Estimates, from a fitted model

For each compound: ML-estimated highest Raman-active frequency [cm-1]; ML-estimated average volume per atom [Å³]
Fe₂Cs₄Se₅, 280, 36
Na₀.₇K₀.₃Fe₂BiO₅, 700, 12.9
V₂Ni₀.₈₅Se₃.₂S₀.₈, 360, 17.3
La2C9O12 (space group Pm-3), 2000, 14.5
Dy2YGe2, 210, 24
As₁₇H₁₃, 1800, 17.8
BiCr₂Se₄, 270, 22
Mg₀.₂Ni₀.₂Co₀.₂Cu₀.₂Zn₀.₁₈₈Ca₀.₀₁₂O, 650, 10.1